# A fitted model's guesses (not simulated directly)

| crystal | functional | remark | density [g/cm³] |
|---|---|---|---|
| amorphous Sr83Nb17 oxide | ML-r²SCAN+rVV10 | a learned potential made the glass | 4.53 |
| amorphous Se0.63In0.33S0.04 | ML-r²SCAN+rVV10 | a learned potential made the glass | 5.31 |
| amorphous W65B21Si14 | ML-r2SCAN meta-GGA | a learned potential made the glass | 15.45 |
| amorphous Hf0.68Si0.2Sn0.12O2 | ML-r²SCAN+rVV10 | a learned potential made the glass | 7.63 |
| amorphous Se0.53Ge0.25Sb0.22 | ML-r²SCAN+rVV10 | a learned potential made the glass | 4.95 |
| amorphous Al82Ge10Y8 oxynitride with 7% N | ML-r²SCAN+rVV10 | a learned potential made the glass | 3.57 |
| amorphous Sn0.88Ge0.12Ox | ML-r²SCAN+rVV10 | a learned potential made the glass | 6.32 |
| amorphous Ti0.41Al0.35Nb0.24O1.95 | ML-r²SCAN+rVV10 | a learned potential made the glass | 3.94 |
| amorphous In0.56Nb0.24Sn0.2O1.84 | ML-r²SCAN+rVV10 | a learned potential made the glass | 6.29 |
| amorphous Ta0.84Mg0.12Hf0.04O2.3 | ML-r²SCAN+rVV10 | a learned potential made the glass | 7.40 |
| amorphous indium gallium oxide (Ga/(In+Ga) = 0.31) | ML-r²SCAN+rVV10 | a learned potential made the glass | 6.44 |
| amorphous Zr0.64Hf0.28Si0.08O2 | ML-r²SCAN+rVV10 | a learned potential made the glass | 6.39 |
| amorphous Si0.61B0.35Li0.04O1.76 | ML-r²SCAN+rVV10 | a learned potential made the glass | 2.09 |
| amorphous In0.59Zn0.26Ga0.15Ox | ML-r²SCAN+rVV10 | a learned potential made the glass | 6.39 |
| amorphous Zr0.54B0.26Hf0.2O1.87 | ML-r²SCAN+rVV10 | a learned potential made the glass | 5.68 |
| amorphous B0.55N0.45 | ML-r2SCAN meta-GGA | a learned potential made the glass | 2.58 |
| amorphous Fe0.8B0.14Co0.06 | ML-r2SCAN meta-GGA | a learned potential made the glass | 7.52 |
| amorphous Ge15Se78S7 | ML-r²SCAN+rVV10 | a learned potential made the glass | 4.04 |
| amorphous Te0.43As0.32Na0.17Sr0.08 | ML-r²SCAN+rVV10 | a learned potential made the glass | 4.97 |
| amorphous Sn0.42Zr0.2Ga0.2In0.18O1.81 | ML-r²SCAN+rVV10 | a learned potential made the glass | 6.18 |
| amorphous Zn0.51Co0.26Mo0.23 | ML-r2SCAN meta-GGA | a learned potential made the glass | 8.56 |
| amorphous Al0.36Mg0.31Hf0.27Si0.06O1.51 | ML-r²SCAN+rVV10 | a learned potential made the glass | 5.23 |
| amorphous Ca0.77Mg0.23 | ML-r2SCAN meta-GGA | a learned potential made the glass | 2.05 |
| amorphous Fe0.46Al0.21B0.18W0.15 | ML-r2SCAN meta-GGA | a learned potential made the glass | 8.45 |
| amorphous Al78C22 oxide | ML-r²SCAN+rVV10 | a learned potential made the glass | 3.10 |
| amorphous Hf0.39Al0.35Y0.26O1.69 | ML-r²SCAN+rVV10 | a learned potential made the glass | 6.50 |
| amorphous silicon calcium oxynitride (Ca/(Si+Ca) = 0.19, N/(N+O) = 0.5) | ML-r²SCAN+rVV10 | a learned potential made the glass | 2.81 |
| amorphous W68Cu32 | ML-r2SCAN meta-GGA | a learned potential made the glass | 16.18 |
| amorphous Nb0.44Ga0.39Zn0.17O1.86 | ML-r²SCAN+rVV10 | a learned potential made the glass | 4.80 |
| amorphous Al0.49Ti0.35Hf0.16O1.75 | ML-r²SCAN+rVV10 | a learned potential made the glass | 4.71 |
| amorphous Zr0.5Ge0.5O2 | ML-r²SCAN+rVV10 | a learned potential made the glass | 4.81 |
| amorphous Zn75Ga20Mg5 oxide | ML-r²SCAN+rVV10 | a learned potential made the glass | 5.30 |